Machine-learning estimates, not calculations

wurtzite AlN (space group P63mc), interstitial Co next to interstitial Fe by ML-estimated HSE06 -> binding energy in the neutral charge state 0.6 eV
diamond cubic Si, nearest-neighbour configuration of Te occupying one Si site and an extra Cr atom between lattice sites by ML-HSE06 (remark: shallow levels aren't counted) -> thermodynamic charge transition level (+2/+1) from the valence band 0.47 eV
ZrSiO4 (space group I41/amd), Ga in place of one Si atom paired with Mn replacing a Zr atom by estimated HSE06 -> binding energy (positive if they attract) (Fermi level at the valence band's top) 0.11 eV
polar orthorhombic HfO2, W_Hf-Ni_i pair by ML-predicted HSE06 (remark: shallow levels aren't counted) -> ε(0/-1) − E_V 4.66 eV
Si2N2O (space group Cmc21), Ta_Si substitution beside an Al_Si substitution by ML-predicted HSE06 -> binding energy associated with Al_Si(0) + Ta_Si(+1) → Al_Si–Ta_Si(+1) 0.35 eV
fluorite CeO2, one Ca atom in place of a host Ce atom with substitutional Hf on the Ce site as its nearest neighbour by ML-HSE06 -> binding energy at E_F = mid-gap 0.26 eV
zinc-blende BAs, nearest-neighbour pair of a single H interstitial and an extra F atom between lattice sites by ML-HSE06 (remark: shallow levels aren't counted) -> transition level above valence band (0/-1) 1.54 eV
bulk hexagonal BN, P substituting for N and Be occupying one B site on neighbouring sites by ML-estimated HSE06 -> binding energy (attraction positive) for Be_B(-1) + P_N(0) → Be_B–P_N(-1) -0.09 eV